A fitted model's guesses for real and hypothetical materials (not calculations)

We ran ML-r2SCAN+U+rVV10 on TlSrUBr6 [P-31c] and found that its electron effective mass is 3.7 m₀.
We ran an ML model of an optimally tuned hybrid on C15H17NO2 [P-1] and found that its predicted VBM–CBM gap is 5.44 eV.
We ran ML-r2SCAN+rVV10 on bilayer PdBr2 (remark: this method failed a lab check) and found that its W_sep is 0.262 J m-2.
When the (111) facet of Al2MgTe3Se [Aem2] is calculated with ML-DFT (r2SCAN), the r²SCAN ΔE_ads(H) is 0.45 eV.
We ran ML-DFT (r2SCAN) on Al4Ta3Ti2 [C2/m] and found that its predicted VBM–CBM gap is 0.00 eV.
We ran ML-PBE0 on Mo7CuSn16O32 [P2/m] and found that its predicted VBM–CBM gap is 1.73 eV.
When the (111) facet of RhTi [Pm-3m] is calculated with ML-DFT (r2SCAN), the surface energy is 1.89 J m-2.
When amorphous Al84La16 oxide is calculated with ML-r2SCAN+rVV10 (remark: a learned potential made the glass), the density (d) is 3.83 g/cc.
When tetragonal bismuth oxyfluoride (001) with a cubic rubidium bromide (110) overlayer is calculated with ML-r2SCAN+rVV10 with HSE06 band edges, the barrier height for holes going from RbBr to BiOF is 0.69 eV.
When the (111) facet of barium dichloride (BaCl2) [Fm-3m] (from the bulk band edges) is calculated with ML-hybrid DFT (HSE06), the ionization energy is 8.07 eV.
We ran ML-DFT (r2SCAN) on the (110) surface of MgGe2O5 [Cmcm] and found that its ionization energy is 7.15 eV.
We ran ML-DFT (r2SCAN) on a neutral selenium vacancy in AgCaSeF [P4/nmm] (Se-rich) and found that its ΔEf is 2.26 eV.